Estimated by a model fitted to DFT

formula & theory & remark & work of separation [J m⁻²] \\
\hline
P4132 Ta3Al2C(110) on P42/mnm RuIn3(101) & ML-predicted r2SCAN+rVV10 & this method failed a lab check: work of separation & 3.17 \\
ScAl$_{3}$ (110) deposited on ThNiSn (110) & ML-predicted r2SCAN+rVV10 & this method failed a lab check: work of separation & 1.96 \\
ScSe (100) deposited on VTc (100) & ML-predicted r2SCAN+rVV10 & - & 2.47 \\
Ru (0001) deposited on RuAl (111) & ML-predicted r2SCAN+rVV10 & - & 4.75 \\
Ba$_{3}$SiO$_{5}$ (112) deposited on Li$_{2}$Se (110) & ML-predicted r2SCAN+rVV10 & - & 0.49 \\
C2/m Nb6C5(021) on I4/mmm Hf3Te2(001) & ML-predicted r2SCAN+rVV10 & - & 1.02 \\
Zr$_{5}$Al$_{3}$C (10-10) deposited on RbGeI$_{3}$ (110) & ML-predicted r2SCAN+rVV10 & this method failed a lab check: work of separation & 1.23 \\
Pm-3m ScPd3(110) on R-3c LaCuO3(10-14) & ML-predicted r2SCAN+rVV10 & - & 3.75 \\
KBr (110)/Ce (001) interface & ML-predicted r2SCAN+rVV10 & this method failed a lab check: a work of adhesion's change between two substrates & 0.46 \\
Pm-3m MgAu(111) on P-3c1 Mg4Ta2O9(0001) & ML-predicted r2SCAN+rVV10 & this method failed a lab check: work of separation & 0.95 \\
Ni$_{2}$Ge (100) deposited on rhombohedral GeTe (11-20) & ML-predicted r2SCAN+rVV10 & this method failed a lab check: work of separation & 1.48 \\
V$_{3}$Sb (100) deposited on NiB (111) & ML-predicted r2SCAN+rVV10 & - & 3.63 \\
Pnma BaCu2Se2(001) on P4/nmm LaCuOSe(101) & ML-predicted r2SCAN+rVV10 & - & 1.57 \\
bcc W (110) deposited on LaLuO$_{3}$ (100) & ML-predicted r2SCAN+rVV10 & this method failed a lab check: work of separation & 1.96 \\
WC (10-10) deposited on SnF$_{3}$ (100) & ML-predicted r2SCAN+rVV10 & this method failed a lab check: work of separation & 0.78 \\
TiB (210)/Au (111) interface & ML-predicted r2SCAN+rVV10 & this method has passed no lab check, and failed one on pairs that react & 2.88 \\
P6/mmm HfB2(11-20) on Pm-3m BaSnO3(100) & ML-predicted r2SCAN+rVV10 & this method failed a lab check: work of separation & 2.78 \\
Pnna BiNbO4(010) on P63/mmc Al5C3N(0001) & ML-predicted r2SCAN+rVV10 & - & 0.63 \\
ZrW$_{2}$ (111) deposited on Cu (111) & ML-predicted r2SCAN+rVV10 & - & 4.17 \\
CsBr (110) deposited on InGaAs$_{2}$ (100) [zincblende (110)] & ML-predicted r2SCAN+rVV10 & - & 0.37 \\
Fm-3m PtIn2(111) on R-3m Bi2Te2Se(0001) & ML-predicted r2SCAN+rVV10 & this method failed a lab check: work of separation & 0.58 \\
PdHg (101) deposited on PtCoO$_{2}$ (0001) & ML-predicted r2SCAN+rVV10 & - & 3.87 \\
PtAl (100) deposited on MoSi$_{2}$ (001) & ML-predicted r2SCAN+rVV10 & - & 2.72 \\
rutile-structured TiO$_{2}$ (101)/NiAl (110) interface & ML-predicted r2SCAN+rVV10 & this method failed a lab check: a work of adhesion's change between two substrates & 1.23 \\
Ta$_{2}$C (01-11) deposited on ScVO$_{4}$ (110) & ML-predicted r2SCAN+rVV10 & this method failed a lab check: work of separation & 1.94 \\
YOF (01-12) deposited on MgBr$_{2}$ (0001) & ML-predicted r2SCAN+rVV10 & - & 0.31 \\
MgAg (110) deposited on Bi$_{2}$TeO$_{5}$ (100) & ML-predicted r2SCAN+rVV10 & this method failed a lab check: work of separation & 0.86 \\
P6/mmm YbSi2(11-20) on P42/mnm IrO2(101) & ML-predicted r2SCAN+rVV10 & - & 3.24 \\
Ni(111) on ScB2(10−11) (aluminium diboride structure) & ML-predicted r2SCAN+rVV10 & this method has passed no lab check, and failed one on pairs that react & 4.14 \\
MgBr$_{2}$ (0001) deposited on La$_{3}$TaO$_{7}$ (110) & ML-predicted r2SCAN+rVV10 & - & 0.29 \\
NbPd$_{3}$ (112) deposited on LiO (0001) & ML-predicted r2SCAN+rVV10 & this method failed a lab check: work of separation & 1.16 \\
baddeleyite-structured HfO$_{2}$ (111)/Ga (010) interface & ML-predicted r2SCAN+rVV10 & this method failed a lab check: a work of adhesion's change between two substrates & 0.67 \\